A fitted model's guesses for possibly hypothetical materials

[ML-r2SCAN+rVV10] tetragonal BaRhIn [P4/nmm]: imaginary part of the dielectric constant due to interband transitions at 1.5 eV = 22
[ML-r²SCAN] hexagonal Y3Cu2AgIn3 [P-62m]: imaginary part of the dielectric constant due to interband transitions at 1.5 eV = 28
[ML-r²SCAN] tetragonal La2Zn5B3Rh7 [P4/mmm]: imaginary part of the dielectric constant due to interband transitions at 1.5 eV = 25
[ML-r²SCAN] rhombohedral Li3Sn2Se2 [R-3m]: imaginary part of the dielectric constant due to interband transitions at 1.5 eV = 5.0
[ML-r²SCAN] orthorhombic Sr3In11Cu4B2Ru4 [Pccm]: imaginary part of the dielectric constant due to interband transitions at 1.5 eV = 27
[ML-r²SCAN] trigonal BaIn2Si2 [P-3m1]: imaginary part of the dielectric constant due to interband transitions at 1.5 eV = 12
[ML-r²SCAN] MgIrPt [Cmcm]: imaginary part of the dielectric constant due to interband transitions at 1.5 eV = 33
[ML-r²SCAN] monoclinic Ta5Mo6Pd3W [Cm]: imaginary part of the dielectric constant due to interband transitions at 1.5 eV = 40
[ML-r²SCAN] monoclinic Hf8O2Cl3 [C2/m]: imaginary part of the dielectric constant due to interband transitions at 1.5 eV = 15
[ML-r²SCAN] orthorhombic La3Ga16Sn3 [Pmmm]: imaginary part of the dielectric constant due to interband transitions at 1.5 eV = 49
[ML-r²SCAN] monoclinic Ca2Ag10Ir5Pd2 [Pm]: imaginary part of the dielectric constant due to interband transitions at 1.5 eV = 26
[ML-r²SCAN] triclinic CaMgAg4 [P-1]: imaginary part of the dielectric constant due to interband transitions at 1.5 eV = 15
[ML-r²SCAN] V3WIr2 [P4/mmm]: imaginary part of the dielectric constant due to interband transitions at 1.5 eV = 45
[ML-r²SCAN] rhombohedral NRuSb [R3]: imaginary part of the dielectric constant due to interband transitions at 1.5 eV = 21
[ML-r²SCAN] orthorhombic CaLaGe2 [Cmcm]: imaginary part of the dielectric constant due to interband transitions at 1.5 eV = 15
[ML-r²SCAN] orthorhombic La2Ge3Si [Pmm2]: imaginary part of the dielectric constant due to interband transitions at 1.5 eV = 24
[ML-r²SCAN] rhombohedral Y8C3O [R-3m]: imaginary part of the dielectric constant due to interband transitions at 1.5 eV = 11
[ML-r²SCAN] orthorhombic Ba4Zr3TiNi8 [Pmmn]: imaginary part of the dielectric constant due to interband transitions at 1.5 eV = 21
[ML-r²SCAN] Ni4Sn4Ge6Sb [R3m]: imaginary part of the dielectric constant due to interband transitions at 1.5 eV = 35
[ML-r²SCAN] tetragonal Pd5CuZn4 [P4/mmm]: imaginary part of the dielectric constant due to interband transitions at 1.5 eV = 16
[ML-r²SCAN] hexagonal Zn5Pt [P-62m]: imaginary part of the dielectric constant due to interband transitions at 1.5 eV = 16
[ML-r²SCAN] AuIn13 [C2/m]: imaginary part of the dielectric constant due to interband transitions at 1.5 eV = 40
[ML-r²SCAN] tetragonal BaIrCu [P4mm]: imaginary part of the dielectric constant due to interband transitions at 1.5 eV = 16
[ML-r²SCAN] HfMg16Zr3Rh20 [P63/mmc]: imaginary part of the dielectric constant due to interband transitions at 1.5 eV = 21